These calculated values have been blurred a little, so none is exact

monoclinic HfO2, complex of an aluminum atom occupying a hafnium site and niobium on the hafnium site by approximate HSE06 => neutral complex dissociation energy 3.53 eV
α-Al2O3, Ti_Al-H_i pair by approximate HSE06 => transition level above valence band (+1/0) 4.37 eV
wurtzite GaN [P63mc], nearest-neighbor pair of interstitial fluorine and a P_N substitution by approximate HSE06 => transition level above valence band (+1/-1) 1.53 eV